According to ML-r²SCAN, Ti4Zn3 in P6/mmm has a modulus of rigidity of 80 GPa.
According to ML-r2SCAN+rVV10, a (110) slab of chalcopyrite MnGeAs2 has a γ_surf of 0.8 J/m².
At the ML-r²SCAN level, Al3BC3 in P-3c1 shows an average linear thermal expansivity at T = 300 K of 4 ×10⁻⁶ K⁻¹.
According to ML-r²SCAN, a (102) slab of CdNiO2 in I-42d (from the bulk band edges) has an ionization energy of 5.3 eV.
According to ML-r2SCAN+rVV10, cubic CuI(110) covered by Ta2C(0001) (remark: this method failed a lab check) has an interface separation energy of 2.0 J/m².
According to ML-r2SCAN, quasi-harmonic to first order, InGe in P-3m1 has a r2SCAN-calculated average linear thermal expansivity at T = 300 K of 10 ×10⁻⁶ K⁻¹.
According to ML-RPBE, a (20-1) slab of Zn2AlBi5 in Cm has a γ_surf of 0.1 J/m².
At the ML-r²SCAN level, Gd2Te2W2O15 in P1 shows a compression modulus of 85 GPa.
According to ML-r²SCAN, Co5Al4Si2 in P-3m1 has a formation energy from the elements of -0.5 eV atom⁻¹.
At the ML-r²SCAN level, the (001) surface of Cd7PbSi8As4P12 in P1 shows an ionization energy of 4.9 eV.
According to ML-r2SCAN+rVV10, single-layer MoSi2N4 on a TaC(100) electrode has an ideal work of separation (unrelaxed) of 0.5 J/m².
At the ML-r²SCAN level, a (001) slab of ThCoSi2 in Cmcm shows a vacuum work function of 3.9 eV.
At the ML model of the study of adsorption in HSE06+D4 (starting from r2SCAN's structures) level, the (110) surface of NiCa2 in Immm shows a ΔE_O* (HSE06+D4) of -2.3 eV.
According to ML-r2SCAN+rVV10, Te(10-10) covered by ZrS2(0001) (remark: this method failed a lab check) has an interface separation energy of 0.2 J/m².
According to ML-r2SCAN+rVV10, Rb3AuPo in P6_3/m has a formation energy from the elements of -0.7 eV atom⁻¹.
According to ML-RPBE, a (100) slab of TaNiGe in Pnma has a carbon adsorption energy calculated with the RPBE functional of 1.9 eV.
At the ML-r²SCAN level, a FeGe/3C-SiC(110) Schottky contact shows an energy per unit interface area of 2.6 J/m².
At the ML-r2SCAN with HSE06 band edges level, Li on Ca's site in SrCaO2 in I41/amd (in the growth that favours it most) (remark: further charges may be stable) shows a formation energy with the Fermi level at midgap of 0.0 eV.
According to ML-r²SCAN, the (011) surface of KNa2PO4 in P21/c (from the bulk band edges) has an ionization energy of 4.7 eV.
At the ML-HSE06 level, GeCdO2 in C2/m shows a high-frequency relative permittivity of 4.8.
At the ML-r2SCAN+U and HSE06 level, Fe3Cr4(PO4)6 in P-1 shows a total (electronic + ionic) dielectric constant of 8.
At the ML-r2SCAN+rVV10 level, amorphous Ta47Al26W18B9 oxynitride with 43% N (remark: a learned potential made the glass) shows a mass density (ρ) of 7.2 g cm⁻³.
At the ML-r2SCAN+rVV10 level, amorphous Al46Zr26Y17Hf11 oxynitride with 12% N (remark: a learned potential made the glass) shows a formation energy E_f of -3.3 eV atom⁻¹.
According to ML-r2SCAN+rVV10, non-crystalline HfO2–GeO2–La2O3 (55.6 mol% HfO2, 37.4 mol% GeO2, 7 mol% La2O3) (remark: a learned potential made the glass) has a tensile modulus of 106 GPa.
At the ML-r2SCAN+rVV10 level, CuInAsO5 in P4_2/m shows an estimated band gap Eg of 1.3 eV.
At the ML-HSE06 level, the V_N defect in YAl3N4 in Cm (remark: further charges may be stable) shows a trap level Et − Ev (0/-) of 3.4 eV.
At the ML-r2SCAN+rVV10 level, ferroelectric orthorhombic HfO2(100) covered by GaSe(0001) [P6_3/mmc], lattice match 4 (remark: this method failed a lab check) shows an interface separation energy of 0.3 J/m².
According to ML-r2SCAN+rVV10, Bi(0001) covered by Ag(111) (remark: this method failed a lab check) has an interface separation energy of 1.0 J/m².
According to ML-r2SCAN+rVV10, SrInAlTe4 in P4/nbm has a conduction-band effective mass of 0.26 m₀.
According to ML-r²SCAN, MgCo2Al2Zn in P4/mmm has an estimated band gap Eg of 0.0 eV.
At the ML-r²SCAN level, a (101) slab of Hf2Ni3Rh3 in Pmmm shows an adsorption energy of NH3 calculated with the r²SCAN functional of -1.1 eV.
According to ML-r²SCAN, the Si3Ni/amorphous Al2O3 interface (remark: a learned potential made the glass; this method failed a lab check) has an EWF of 4.0 eV.